Machine-learning estimates, not calculations

## film of cubic TbTe (100) on orthorhombic BaPd (010)
estimated r²SCAN+rVV10 results
work of separation: 0.72 J/m^2